Task: estimate the ML-DFT-r2SCAN result for tetragonal CaCN₂ in I4̄m2.
Answer: high-frequency dielectric constant ε∞ 3.3

Task: estimate the ML-DFT-r2SCAN result for monoclinic Na₂LiInF₆ in P2₁/c.
Answer: high-frequency dielectric constant ε∞ 2.1

Q: What does ML-r2SCAN and r2SCAN+rVV10 give for triclinic Na₅AgP₆O₁₈ in P1?
A: The high-frequency dielectric constant ε∞ is 2.4.

Q: What does ML-DFT-r2SCAN give for monoclinic NaBiSe₂ in C2/c?
A: The high-frequency dielectric constant ε∞ is 11.

Task: estimate the ML-DFT-HSE06 result for tetragonal Sr₃CaO₄ in I4/mmm.
Answer: high-frequency dielectric constant ε∞ 3.4

Task: estimate the ML-r2SCAN and HSE06 result for monoclinic Rb₂KTlF₄ in P2/m.
Answer: high-frequency dielectric constant ε∞ 2.3

Task: estimate the ML-DFT-r2SCAN result for tetragonal Cs₄TaNb₂PN₈ in I4̄2d.
Answer: clamped-ion permittivity ε∞ computed with the r2SCAN functional 5.8

Task: estimate the ML-DFT-HSE06 result for LiCoF4 in I41md.
Answer: high-frequency dielectric constant ε∞ 2.5